These calculated values have been blurred a little, so none is exact.

We report the approximate r²SCAN with HSE06 band edges hole barrier for Zr₃Au on Ge (111) (remark: this method failed its lab check) as about -0.10 eV.
With exchange and correlation described by approximate r²SCAN+rVV10 with HSE06 band edges, the hole barrier for a film of Zr₅Si₃ (101̄0) on HgCdTe₂ (100) [zincblende (110)] (remark: this method failed a lab check: a barrier's change between two metals on one substrate) is 1.0 eV.
For LaGe on Si (110), the hole barrier at the approximate r²SCAN with HSE06 band edges level of theory is 0.6 eV.
The approximate r²SCAN with HSE06 band edges number for the hole barrier of Sc₅Pb₃ on Ge (001) (remark: this method failed its lab check) is 0.38 eV.
As for TiGa₃ on ZnO (0001) (remark: this method failed its lab check), the hole barrier with approximate r²SCAN with HSE06 band edges comes out at 3.0 eV.
The short answer is that the approximate r²SCAN with HSE06 band edges hole barrier for W₅Si₃ on N-terminated diamond (110) (remark: this method failed its lab check) is about 2.6 eV.
What does approximate r²SCAN with HSE06 band edges give for the hole barrier of Sc₅Sn₃ on AlN (0001̄) (remark: this method failed its lab check)? 3.21 eV.
According to approximate r²SCAN with hybrid band edges, the hole barrier for the a-Hf₀.₅Y₀.₅O₁.₀₇N₀.₄₆/GaN heterojunction (remark: a learned potential made the glass) equals -0.27 eV.
Based on approximate r²SCAN with HSE06 band edges, the hole barrier for Ca₅Ge₃ on Ge (111) is estimated at about 0.1 eV.
The predicted hole barrier for ScIr₂ on GaN (0001) (remark: this method failed its lab check), using approximate r²SCAN with HSE06 band edges, is about 2.57 eV.
The approximate r²SCAN+rVV10 with HSE06 band edges data give the hole barrier for P42/n Zr3Si(100) on I-42d MgGeP2(100) (remark: this method failed a lab check: a barrier's change between two metals on one substrate) as 0.67 eV.
Using approximate r²SCAN with HSE06 band edges, we find that the hole barrier for ZrFe₂ on 4H-SiC (0001̄) (remark: this method failed its lab check) is 1.39 eV.
